# Learned estimates of DFT results for materials that may not exist

Task: estimate the ML-r2SCAN+U and HSE06 result for Mg2(PO4)F (C2/c).
Answer: high-frequency dielectric constant 2.41

Task: estimate the ML-HSE06 result for Sb on Sn's site in MgHgSn2As4 (I-4) (remark: further charges may be stable).
Answer: (+1/0) charge transition level above the VBM 0.45 eV

Task: estimate the ML-r2SCAN+rVV10 result for Rb2NpSnSe4 (P2/m).
Answer: hole mass 0.78 mₑ

Q: What does ML-HSE06 give for Gd2ZnSb2TeO11(100) surface (P-1) (from the bulk band edges)?
A: The VBM depth below vacuum is 6.67 eV.

Task: estimate the ML-r2SCAN with HSE06 band edges result for Ni2Si on 3C-SiC(001) (remark: this method failed a lab check).
Answer: φBn 0.59 eV

Q: What does ML-r2SCAN+rVV10 give for B0.75Si0.25O1.63 glass (remark: a learned potential made the glass)?
A: The energy of formation is -2.64 eV per atom.

Q: What does ML-r2SCAN+U give for Mg10Mn2V3O15 (Cm)?
A: The estimated band-gap energy is 2.33 eV.

Q: What does ML-r2SCAN+rVV10 with HSE06 band edges give for Pm-3m PdCu3(111) on R-3m RbLuSe2(10-14) (remark: this method failed a lab check)?
A: The φBn is 0.99 eV.